Neural-network predictions.

| Crystal | Symmetry | Theory | Smallest principal plasma frequency [eV] |
|---|---|---|---|
| V3Ge2Mo4 | Fmmm | ML-r2SCAN meta-GGA | 3.64 |
| CrRuPO | P4/nmm | ML-r2SCAN meta-GGA | 0.71 |
| Pb2Al5 | C2/c, no. 15 | ML-r²SCAN+rVV10 | 5.80 |
| BaAu2In2 | C2/m, no. 12 | ML-r2SCAN meta-GGA | 3.94 |
| ScGa2Co8Ir3 | Pmmm, no. 47 | ML-r2SCAN meta-GGA | 2.92 |
| Ag5Pd2Ga | I4/mcm, no. 140 | ML-r2SCAN meta-GGA | 5.41 |
| La2Pd3PtGe4 | P-4m2, no. 115 | ML-r2SCAN meta-GGA | 2.74 |
| AlRhSi2 | Pmm2 | ML-r2SCAN meta-GGA | 3.14 |
| Sc8As3SbPt4 | R-3m, no. 166 | ML-r2SCAN meta-GGA | 2.24 |
| TiFeIrSn | P2, no. 3 | ML-r2SCAN meta-GGA | 1.82 |
| Ni2ZnBi2 | C2/c, no. 15 | ML-r2SCAN meta-GGA | 2.89 |
| Ho3Pt2Zr9 | Immm | ML-r2SCAN meta-GGA | 1.91 |
| Sc2Ga8Co3Sn4Bi | I4mm, no. 107 | ML-r2SCAN meta-GGA | 2.04 |
| TiLiZn | P-3m1, no. 164 | ML-r2SCAN meta-GGA | 2.03 |
| Mn3Pd | Pmmn, no. 59 | ML-r2SCAN meta-GGA | 2.80 |
| Y2Rh3In5 | Ibam, no. 72 | ML-r2SCAN meta-GGA | 2.16 |